Estimates, from a fitted model

Input parameters for Mo10Y6O39: ML-estimated formation enthalpy = -2.7 eV per atom

Input parameters for Cd0.5Hg0.5S: ML-estimated average atomic volume = 24 Å³

Input parameters for ScEuClF4: ML-estimated second-order elastic constant C44 = 10.2 gigapascals

Input parameters for MgCu2Ge0.15Sn0.85S4: ML-estimated band gap = 1.5 electron volts